Q: What does ML-r2SCAN give for TiFeN2 in Cmce, orthorhombic?
A: The elastic constant (C11) is 421 GPa.

Task: estimate the ML-r2SCAN result for Fe2Cu3 in I4/mmm.
Answer: elastic constant (C11) 237 GPa

Task: estimate the ML-r2SCAN result for Ti5Ge3N in P63/mcm, hexagonal.
Answer: elastic constant (C11) 325 GPa

Task: estimate the ML-r2SCAN result for SmNiTe2 in Cmcm, orthorhombic.
Answer: elastic constant (C11) 98 GPa

Q: What does ML-r2SCAN give for YbNi2C in P42/mbc?
A: The elastic constant (C11) is 257 GPa.

Task: estimate the ML-r2SCAN+rVV10 result for Ba2Al2InRu4Pb in C2/m, monoclinic.
Answer: elastic constant (C11) 123 GPa

Task: estimate the ML-r2SCAN result for La4AlIn12 in Im-3m, cubic.
Answer: elastic constant (C11) 87 GPa

Q: What does ML-r2SCAN+rVV10 give for InAsSe3 in R3m, rhombohedral?
A: The elastic constant (C11) is 92 GPa.